Estimated by a model fitted to DFT

{"compound": "tetragonal BaO₂ (001) covered by tetragonal Cu₂CdSnTe₄ (001)", "method": "ML-predicted r2SCAN+rVV10", "interface separation energy [J/m2]": 0.38}
{"compound": "trigonal AgScSe₂ (101̄2) covered by cubic ScAs (100)", "method": "ML-predicted r2SCAN+rVV10", "remark": "this method failed a lab check: work of separation", "interface separation energy [J/m2]": 1.03}